Task: estimate the ML-r²SCAN+U result for YCeSiSeO4 (space group Pbcm, no. 57).
Answer: second-order elastic constant C44 52.9 GPa

Task: estimate the ML-r2SCAN result for AgTi2Ir3 (space group P4/mmm).
Answer: second-order elastic constant C44 84.5 GPa

Task: estimate the ML-r2SCAN result for Pd2CuGa (space group P4/mmm).
Answer: second-order elastic constant C44 87.3 GPa

Q: What does ML-r2SCAN give for Cr5Si5Te2Se3 (space group I4/m)?
A: The second-order elastic constant C44 is 48.2 GPa.

Q: What does ML-r2SCAN give for BaSrGe8P12 (space group I-4)?
A: The second-order elastic constant C44 is 31.7 GPa.

Q: What does ML-r2SCAN give for Cu3RhPt4 (space group Pmm2, no. 25)?
A: The second-order elastic constant C44 is 90.4 GPa.

Q: What does ML-r2SCAN give for Sn9La2Y (space group P4/mmm, no. 123)?
A: The second-order elastic constant C44 is 31.1 GPa.

Task: estimate the ML-r²SCAN+rVV10 and r²SCAN result for beryllium hypophosphite (space group P41212, no. 92).
Answer: second-order elastic constant C44 9.1 GPa

Task: estimate the ML-r2SCAN result for PdRuNb2 (space group P4/mmm, no. 123).
Answer: second-order elastic constant C44 90.3 GPa

Task: estimate the ML-r²SCAN+rVV10 result for Ge8H5Mn2NO8 (space group P-1, no. 2).
Answer: second-order elastic constant C44 15.1 GPa

Q: What does ML-r²SCAN+U give for Sn7(PdO4)6 (space group P-1)?
A: The second-order elastic constant C44 is 79.9 GPa.

Task: estimate the ML-r2SCAN result for GaPdLa (space group P-62m, no. 189).
Answer: second-order elastic constant C44 37.1 GPa